ML-r2SCAN predicts that the (110) facet of ThGe₆Mo₆Se₅S₉ [Cmcm, no. 63] has an E_surf of 0.9 J/m^2.
ML-r2SCAN+rVV10 predicts that glassy Sc₀.₉₂Sr₀.₀₈O₁.₄₆ (remark: a learned potential made the glass) has a formation energy per atom (E_form) of -3.7 eV/atom.
ML-r2SCAN+D3 gives glassy Ge₀.₀₉Sb₀.₁₆Te₀.₁₆Se₀.₅₉ (remark: a learned potential made the glass) a formation energy per atom (ΔEf) of -0.1 eV/atom.
ML-r2SCAN predicts that Ba2Ag6InAl [C2/m] has a G of 13 GPa.
ML-r2SCAN+rVV10 predicts that La(001) on ZrO2(210) (polar orthorhombic hafnia structure) (remark: this method failed a lab check) has a separation work of 1.7 J/m^2.
ML-r2SCAN predicts that the (010) facet of ScIn₂PtAu [Cmcm, no. 63] has a WF of 4.3 eV.
ML-r2SCAN gives Ag6SeS2 [C2/c] an electron effective mass m* of 0.28 mₑ.
ML-r2SCAN gives La3CSi8 [R3m] an E_form of -0.4 eV/atom.